Rough figures, taken from calculations and perturbed at random

{"compound": "wurtzite zinc oxide", "space_group": "P6_3mc, no. 186", "system": "complex formed by S substituting for O and a Zn vacancy", "method": "approximate HSE06", "remark": "S_O–v_Zn can rearrange into a lower defect", "binding energy Eb for S_O^{×} + V_Zn′′ -> (S_O-V_Zn)′′ (> 0 is attractive) [eV]": 0.84}
{"compound": "4H-silicon carbide", "system": "complex formed by C on the Si site and S substituting for C", "method": "approximate HSE06", "remark": "C_Si–S_C(+2) can rearrange into a lower defect; C_Si–S_C can rearrange into a lower defect", "binding energy Eb for C_Si^{×} + S_C^{••} -> (C_Si-S_C)^{••} (> 0 is attractive) [eV]": 0.79}